Zn3BRhS6 (R3m) by ML-DFT-r2SCAN → largest thickness coupling k2 0.34 %
Mg₂InNO₆ (R3, no. 146) by ML-DFT-r2SCAN → largest thickness coupling k2 4.17 %
GaAsS4 (I-4) by ML-r2SCAN+rVV10 and r2SCAN → largest thickness coupling k2 0.18 %
RaCoSO₆ (C2, no. 5) by ML-r2SCAN+U and HSE06 → largest thickness coupling k2 0.59 %
BiVS3 (R3) by ML-r2SCAN+U and HSE06 → largest thickness coupling k2 7.55 %
H₂₀C₁₈O₇ (Cm, no. 8) by ML-DFT-r2SCAN → largest thickness coupling k2 2.39 %
SrHgAl₄O₈ (Imm2, no. 44) by ML-DFT-r2SCAN → largest thickness coupling k2 7.13 %
Cs₁₄Cd₃Sn₇Hg₉Se₃₃ (P1, no. 1) by ML-r2SCAN+rVV10 and r2SCAN → largest thickness coupling k2 0.72 %
Ag₄CdGe₂S₇ (Cc, no. 9) by ML-DFT-r2SCAN → largest thickness coupling k2 2.26 %
CdInScS4 (Cc) by ML-DFT-r2SCAN → largest thickness coupling k2 1.35 %
KAlTe₂ (Pmn2₁, no. 31) by ML-r2SCAN+rVV10 and r2SCAN → largest thickness coupling k2 0.96 %
Mg2AlNbO6 (R3) by ML-DFT-r2SCAN → largest thickness coupling k2 4.77 %
CaGa₄O₇ (Pmn2₁, no. 31) by ML-DFT-r2SCAN → largest thickness coupling k2 28.56 %
BaLaSbTe (R3m, no. 160) by ML-r2SCAN+rVV10 and r2SCAN → largest thickness coupling k2 0.12 %
Cu₂CdMnTe₄ (Pmn2₁, no. 31) by ML-DFT-r2SCAN → largest thickness coupling k2 0.26 %
AgZnAlS₃ (Cm, no. 8) by ML-DFT-r2SCAN → largest thickness coupling k2 0.78 %
Zn₂MgGeS₄ (Pmn2₁, no. 31) by ML-DFT-r2SCAN → largest thickness coupling k2 0.97 %
Hf₂Pd₂GaSb (I4̄2d, no. 122) by ML-DFT-r2SCAN → largest thickness coupling k2 0.19 %
GeCrMoO₆ (P4₂nm, no. 102) by ML-r2SCAN+U and HSE06 → largest thickness coupling k2 0.23 %
LaMnSbO₆ (P312, no. 149) by ML-r2SCAN+U and HSE06 → largest thickness coupling k2 0.38 %
Ag2Al2Se3S (P21212) by ML-r2SCAN+rVV10 and r2SCAN → largest thickness coupling k2 0.86 %
Ga₄SiSb₂Se (I4̄2m, no. 121) by ML-r2SCAN+rVV10 and r2SCAN → largest thickness coupling k2 0.92 %
Sr₄Al₆O₁₂S (P321, no. 150) by ML-DFT-r2SCAN → largest thickness coupling k2 1.72 %
Co₄ThS₈ (F4̄3m, no. 216) by ML-DFT-r2SCAN → largest thickness coupling k2 0.16 %